Ti4SnC3 in P63/mmc by ML-r²SCAN -> max. phononic bandgap width 121 cm^-1